Machine-learning estimates for materials that may not exist (not simulated directly):

| compound | symmetry | method | elastic constant (C12) [GPa] |
|---|---|---|---|
| YNi4Pd12Au6 | P-1, no. 2 | ML-DFT-r2SCAN | 135 |